Values estimated by a neural network (not simulated directly).

| compound | space group | case | method | remark | (1−/0) charge transition level below the CBM [eV] |
|---|---|---|---|---|---|
| tetragonal GeS₂ (germanium(IV) sulfide) | P4₂/nmc | F_S | ML-DD-RSH-CAM | further charges may be stable | 1.08 |
| triclinic Ge₇Si₂₅ | P1 | P_Ge | ML-HSE06 | further charges may be stable | 0.01 |
| Ag2ZnGeSe4 | I-42m | Li on Zn's site | ML-r²SCAN+rVV10 with HSE06 band edges | further charges may be stable | 0.77 |
| tetragonal ZnSrAsF | P4/nmm | O_F | ML-r²SCAN with HSE06 band edges | further charges may be stable | 1.45 |